{"compound": "Mg4ZnTe5", "space_group": "I-4", "system": "(210) surface", "method": "ML-r2SCAN+rVV10", "valence band maximum below the vacuum level [eV]": 5.94}